| Crystal | Space group | Case | Theory | Remark | Result |
|---|---|---|---|---|---|
| (101)-oriented tetragonal AgMg₁₅S₁₆ surface | I4/mmm, tetragonal | - | ML-r²SCAN | - | ionization energy 5.4 eV |
| (010)-oriented monoclinic AsInTc₂O₈ surface | P2/c, monoclinic | from the bulk band edges | ML-HSE06 | - | ionization energy 6.8 eV |
| trigonal CdSnTeO₆ | P321, trigonal | - | ML-r²SCAN | - | isotope-pure κ_ph at room temperature, averaged over directions (BTE, r2SCAN) 6 W m⁻¹ K⁻¹ |
| MgSn2O5 | Cmcm | F on O's site, in the growth that favours it most | ML-r²SCAN with HSE06 band edges | further charges may be stable | midgap formation energy -0.8 eV |
| monoclinic IrNSeS₃ | C2/m, monoclinic | - | ML-r²SCAN+rVV10 | - | K_0 36 GPa |
| amorphous indium tungsten tin oxide (In₀.₄₄W₀.₄Sn₀.₁₆O₂.₁₈) | - | - | ML-r²SCAN+rVV10 | a learned potential made the glass | mass per unit volume 6.6 g cm⁻³ |
| (112̄8)-oriented hexagonal Hf₂TiN₄ surface | P6₃/mmc, hexagonal | from the bulk band edges | ML-r²SCAN | - | ionization energy 4.5 eV |
| InGaP₂(110) with a ZrIr₂ overlayer | - | - | ML-r²SCAN with HSE06 band edges | this method failed a lab check | Schottky barrier Φ_n 0.7 eV |
| InGaAs (In content 43.75%)–AlAsSb (Sb content 87.5%) heterointerface, coherently strained to (001)-oriented In₀.₈₇₅Al₀.₁₂₅As | - | - | ML-HSE06+SOC | this method failed a lab check | conduction band offset ΔE_c (positive if lower in In₀.₄₃₇₅Ga₀.₅₆₂₅As) 1.2 eV |
| rhombohedral Sc₄ZnGa₃ | R3̄m, rhombohedral | - | ML-r²SCAN | - | plasma energy 3.4 eV |
| SrFeCuGa2 | P4/mmm | - | ML-r²SCAN | - | predicted energy band gap 0.0 eV |
| tetragonal Sr₂NiReO₆ | I4/m, tetragonal | - | ML-r²SCAN+U | - | shear modulus G 58 GPa |
| amorphous In-W-Hf-O (cation ratio In:W:Hf = 76:17:7) | - | - | ML-r²SCAN with HSE06's shift | a learned potential made the glass; this method failed a lab check | predicted E_g (Tauc) 3.3 eV |
| Hf3TiBi4 | Pmmn | neutral Bi vacancy, Bi-rich | ML-r²SCAN+rVV10 | - | formation energy 2.2 eV |
| Ag(001) on Ti-ended CaTiO3(010) (orthorhombic perovskite structure) | - | - | ML-r²SCAN+rVV10 | this method failed a lab check | W_sep 0.9 J/m^2 |
| amorphous Te-Se-Si (25 at.% Se and 16 at.% Si, balance Te) | - | - | ML-r²SCAN+rVV10 | a learned potential made the glass | energy of formation -0.1 eV per atom |
| AlAs0.9375Sb0.0625/GaAs0.9375Sb0.0625 on GaAs(001) | - | - | ML-HSE06+SOC | this method failed a lab check | conduction band offset ΔE_c (positive if lower in AlAs₀.₉₃₇₅Sb₀.₀₆₂₅) -0.1 eV |
| hexagonal AuScO₂ | P6₃/mmc, hexagonal | - | ML-r²SCAN | - | static relative permittivity 14 |
| orthorhombic germanium(II) sulfide (GeS) | Pnma, orthorhombic | (001) face, from the bulk band edges | ML-HSE06 | - | ionization energy 5.2 eV |
| monoclinic Rb₂ReBr₄F₂ | C2/m, monoclinic | - | ML-r²SCAN+rVV10 | - | shear modulus G 8 GPa |
| tetragonal LiZn₂AlSe₄ | I4₁/acd, tetragonal | - | ML-r²SCAN and r²SCAN+rVV10 | - | high-frequency dielectric constant 5.4 |
| Re₃Ta/amorphous HfSiO₄, interfacial oxygen 4.5 nm⁻² | - | - | ML-r²SCAN | a learned potential made the glass | unrelaxed work of separation 1.7 J/m^2 |
| orthorhombic Na₃Bi₃PaSe₈ | Aea2, orthorhombic | - | ML-r²SCAN+rVV10 | - | electron effective mass 0.5 m0 |
| orthorhombic Ba₂O₃ | Cmcm, orthorhombic | - | ML-r²SCAN+rVV10 | - | formation energy per atom -2.4 eV per atom |
| orthorhombic YHf₄N₆ | Cmcm, orthorhombic | - | ML-PBEsol | - | shear modulus G 140 GPa |
| tetragonal Mg₇SnF₁₂ | I4̄, tetragonal | - | ML-HSE06 | - | predicted energy band gap 2.3 eV |
| CaAg2Sb2 | I4/mmm | - | ML-r²SCAN+rVV10 | - | plasma energy 3.8 eV |
| tetragonal LiZn₆GaO₈ | P4/mmm, tetragonal | - | ML-r²SCAN | - | K_0 173 GPa |
| omega-hafnium metal | - | chromium dissolved at low concentration | ML-r²SCAN | - | ΔH_sol (elemental solute reference) 0.9 eV |
| InVO4 | I41/a | interstitial V, in the growth that favours it most | ML-r²SCAN with HSE06 band edges | further charges may be stable | midgap formation energy -0.1 eV |
| P6̄m2 WN(0001)/P4/nmm BiOF(001) stack | - | - | ML-r²SCAN+rVV10 | this method failed a lab check | W_sep 1.4 J/m^2 |
| cubic Fe₇Al₄Ni₆ | Im3̄m, cubic | - | ML-r²SCAN | - | shear modulus G 74 GPa |